Machine-learning estimates, not calculations

A nearest-neighbor Ti_Mo–Niᵢ pair in 2H-MoS₂ (P6₃/mmc, No. 194) was studied in ML-estimated HSE06, where its Eb (EF at the VBM, energy released on pairing) equals 0.71 eV. A nearest-neighbor Cl_C–Liᵢ pair in β-SiC was studied in ML-estimated HSE06 (remark: shallow levels aren't counted), where its ε(+3/+2) − Ev equals 1.03 eV. Within ML-predicted HSE06, Ga on Si's site next to Y on Si's site in β-Si3N4 (P63/m) is found to have an Eb (EF at the VBM, energy released on pairing) of 0.5 eV. Within ML-HSE06, a nearest-neighbor Al_Zr–Liᵢ pair in HfZrO₄ (Pc, No. 7) (an ordered alloy) is found to have an Eb (EF at midgap, energy released on pairing) of 0.86 eV. Within surrogate HSE06, a nearest-neighbor Coᵢ–Kᵢ pair in h-BN (remark: shallow levels aren't counted) is found to have an Ec − ε(+3/+2) of 4.88 eV. Within estimated HSE06, Hf on Si's site next to interstitial C in alpha-quartz SiO2 (P3221) (remark: shallow levels aren't counted) is found to have an ε(+1/0) − Ev of 3.35 eV. Within ML-HSE06, N on O's site next to Na on Hf's site in monoclinic HfO2 (P21/c) (remark: shallow levels aren't counted) is found to have an ε(-2/-4) − Ev of 2.9 eV. A nearest-neighbor B_Ga–B_Ga pair in alpha-GaN was studied in ML-estimated HSE06, where its Eb (B_Ga⁰ + B_Ga⁰ → (B_Ga–B_Ga)⁰, energy released on pairing) equals -0.05 eV.